# Neural-network predictions for possibly hypothetical materials

ML-r2SCAN with hybrid band edges run on La₀.₇Ti₀.₃ON₀.₄₃ deposited on 4H-SiC (remark: a learned potential made the glass; this method failed a lab check) finished: electron barrier from 4H-SiC into La₀.₇Ti₀.₃O₁N₀.₄₃ = -0.07 eV
ML-r2SCAN with hybrid band edges run on Sn₀.₇Y₀.₃Si₀.₉₁N₀.₃₉ deposited on 4H-SiC (remark: a learned potential made the glass; this method failed a lab check) finished: electron barrier from 4H-SiC into Sn₀.₇Y₀.₃Si₀.₉₁N₀.₃₉ = -0.16 eV